Estimated by a model fitted to DFT

| Compound | Symmetry | System | Method | Remark | Result |
|---|---|---|---|---|---|
| zircon-type ZrSiO₄ | I4₁/amd | Znᵢ diffusion, 2+ charge state | ML-hybrid DFT (HSE06) | - | migration barrier 0.08 eV |
| CaF2 | Fm-3m | In on Ca's site next to Sn on Ca's site | ML-hybrid DFT (HSE06) | shallow levels aren't counted | (-1/+1) defect level above the top of the valence band 7.52 eV |
| monoclinic Ga₂O₃ | - | gallium–molybdenum complex (Gaᵢ–Mo_Ga) | ML-hybrid DFT (HSE06) | shallow levels aren't counted | (-1/+1) defect level above the top of the valence band 4.15 eV |
| monoclinic ZrO₂ | - | tellurium–strontium complex (Te_O–Sr_Zr) | ML-estimated hybrid DFT (HSE06) | - | Eb for neutral pair from neutral constituents (energy released on pairing) 2.92 eV |
| alpha-quartz SiO₂ | P3₂21 | tin–tin complex (Sn_Si–Sn_Si) | estimated hybrid DFT (HSE06) | shallow levels aren't counted | (0/+1) defect level below the bottom of the conduction band 7.72 eV |
| Ga1 In1 O4 Zn1 | P2/m | phosphorus–arsenic complex (P_Ga–As_Ga), modeled as an ordered alloy | ML-estimated hybrid DFT (HSE06) | - | Eb for neutral pair from neutral constituents (energy released on pairing) 0.27 eV |
| Se1 Zn1 | - | Laᵢ diffusion, 3+ charge state | estimated DFT (r2SCAN) | - | migration barrier 1.33 eV |
| Mg1 O1 | - | fluorine–beryllium complex (F_O–Be_Mg) | ML-estimated hybrid DFT (HSE06) | - | Eb for Fermi energy at the conduction band edge (energy released on pairing) 1.23 eV |
| Si | - | vanadium at an interstitial site adjacent to substitutional tellurium | ML-estimated hybrid DFT (HSE06) | - | Eb for Fermi energy at the conduction band edge (energy released on pairing) 0.98 eV |
| 3C-SiC | F-43m | C on Si's site next to vanadium (V, which isn't a vacancy) on Si's site | estimated hybrid DFT (HSE06) | - | Eb for (C_Si–vanadium_Si)× formed from C_Si× + vanadium_Si× (energy released on pairing) 0.19 eV |
| rutile TiO₂ | - | silicon–gallium complex (Si_O–Ga_Ti) | surrogate hybrid DFT (HSE06) | - | Eb for (Ga_Ti–Si_O)••• formed from Ga_Ti′ + Si_O•••• (energy released on pairing) 1.08 eV |
| HfO2 | Pca21 | In on Hf's site next to N on O's site | ML-estimated hybrid DFT (HSE06) | - | Eb for (In_Hf–N_O)•••• formed from In_Hf′ + N_O••••• (energy released on pairing) 1.58 eV |